Estimates, from a fitted model

# ML-estimated hardness [GPa]
F-43m GaP0.2Sb0.8, 5.1
ZrFe3, 7.1
Zr2Sn0.5Si0.5C, 4.17
Mo2Ir, 7.9
Pd3H, 2.68
Im-3m ZrNbAlWMo, 7.5
Zn1.92V0.988S0.052O4, 6.3
LiScGe, 5.5
As6Nb7, 6.4
Li12Zn2Bi2O11, 4.24
Rh0.978Ru0.013Yb0.013Pt0.006Ni0.006As, 7.2
KN6, 0.97
Cu1.1Pt0.664Ni0.166Pd0.14Bi0.97S2.96, 1.51
CrMnFeRhNi, 1.84
Ca3TlF7, 2.05
LuNi4Se, 4.48